Learned estimates of DFT results for possibly hypothetical materials (not simulated directly)

| Compound | Symmetry | System | Functional | Remark | Result |
|---|---|---|---|---|---|
| RuAl/AlGaAs$_2$(110) interface | - | - | ML-r2SCAN meta-GGA | - | γ$_{int}$ 1.03 J/m^2 |
| Ir(111) on a W$_2$C(101) (ζ-Fe2N structure) substrate | - | - | ML-r2SCAN+rVV10 | this method failed a lab check | interfacial cleavage energy 4.64 J/m^2 |
| Zn$_3$Mo$_2$O$_9$(101)/CdSnP$_2$(101) heterointerface | - | - | ML-r2SCAN+rVV10 with HSE06 band edges | - | valence band discontinuity ΔE$_v$ (positive if higher in Zn$_3$Mo$_2$O$_9$) -2.39 eV |
| YNi/Ge(110) interface | - | - | ML-r2SCAN with HSE06 band edges | this method failed a lab check | φ$_{Bn}$ 0.55 eV |
| RuAl(110) on a GeO$_2$(0001) (quartz structure) substrate | - | - | ML-r2SCAN+rVV10 | this method failed a lab check | interfacial cleavage energy 0.59 J/m^2 |
| NiCd2 | Fd-3m | - | ML-r2SCAN meta-GGA | - | estimated E$_{gap}$ 0.00 eV |
| KTlBiF$_6$ | No. 47 | - | ML-r2SCAN meta-GGA | without LO-TO splitting | highest-frequency Γ mode without LO–TO splitting 417 cm^-1 |
| Ge9SbIr15W | P-1 | (110) surface | ML-r2SCAN meta-GGA | - | E$_{vac}$ − E$_F$ 4.87 eV |
| LiCaGaF$_6$ | No. 14 | (111) facet | ML-r2SCAN meta-GGA | - | ionization potential 8.77 eV |
| KLa$_6$Sm$_2$AgS$_8$O$_6$ | No. 2 | (010) facet, from the bulk band edges | ML-HSE06 hybrid DFT | 4f levels left out | ionization potential 4.61 eV |
| amorphous Si68Ge24La8 oxide | - | - | ML-r2SCAN meta-GGA | a learned potential made the glass | static dielectric constant ε$_0$ 5.42 |
| amorphous Ta94Zr6 oxide | - | - | ML-r2SCAN meta-GGA | a learned potential made the glass | static dielectric constant ε$_0$ 19.6 |
| AgAsF | I4mm | - | ML-HSE06 hybrid DFT | - | estimated E$_{gap}$ 0.00 eV |
| La$_{0.5}$Bi$_{0.5}$InO$_3$/BaZr$_{0.5}$Ti$_{0.5}$O$_3$ heterojunction grown on BaTiO$_3$(001) | - | - | an ML model of a dielectric-dependent hybrid with spin–orbit coupling | this method failed a lab check | conduction band discontinuity ΔE$_c$ (positive if higher in BaZr$_{0.5}$Ti$_{0.5}$O$_3$) -0.79 eV |
| K$_{16}$MgHg$_7$Cl$_8$Br$_{24}$ | No. 8 | (11$\bar{1}$) facet | ML-r2SCAN meta-GGA | - | γ$_{surf}$ 0.12 J/m^2 |
| Nb$_2$RuSi$_2$ | No. 127 | - | ML-r2SCAN meta-GGA | - | estimated E$_{gap}$ 0.00 eV |
| Ta$_{15}$C$_{16}$ | No. 229 | - | ML-r2SCAN meta-GGA | - | formation energy -0.63 eV per atom |
| ScHfCoSi$_2$ | No. 12 | (010) facet | ML-r2SCAN meta-GGA | - | γ$_{surf}$ 2.18 J/m^2 |
| V6CS2 | C2/m | C and S on each other's sites, charge: 0 | ML-r2SCAN meta-GGA | - | formation energy of a close antisite pair 2.31 eV |
| CuPdPtS$_4$ | No. 74 | - | ML-r2SCAN meta-GGA | - | electron-phonon resistivity at 300 K 76 μΩ cm |
| NiAl$_3$O$_6$ | No. 1 | - | ML-r2SCAN meta-GGA | - | electron effective mass 5.7 m_0 |
| Hf$_2$ScTa$_2$ZnMoC$_5$ | No. 5 | - | ML-r2SCAN meta-GGA | - | modulus of elasticity in shear 139 GPa |
| Pb$_2$ZrTiO$_6$(100) [perovskite (110)]/rhombohedral LaAlO$_3$(10$\bar{1}$4) | - | - | ML-r2SCAN+rVV10 | this method failed a lab check | work of separation (WoS) 3.25 J/m^2 |
| Sr$_2$CaZn$_2$Ge$_2$ | No. 166 | (10$\bar{1}$16) facet | ML-r2SCAN meta-GGA | - | E$_{vac}$ − E$_F$ 3.11 eV |